Surrogate-model predictions

estimated HSE06 hybrid DFT gives a V_Hf-Mo_Hf pair in monoclinic hafnium oxide in P21/c (remark: shallow levels aren't counted) a (3−/4−) defect level above the top of the valence band of 4.36 eV.